Estimates for ideal, clean interfaces

## film of iron (110) (Im3̄m) on Co₂AlSi₂ (0001) (P3̄m1)
ML-predicted r2SCAN+rVV10 results
W_sep: 4.01 J m-2